| Formula | Symmetry | Case | Functional | Result |
|---|---|---|---|---|
| NaLa6Y2GaAu9 | I4/mmm | - | ML-r2SCAN meta-GGA | bulk modulus 72 GPa |
| ruthenium diphosphide | Fddd | (010) facet, from the bulk band edges | ML-HSE06 hybrid DFT | ionization energy 6.00 eV |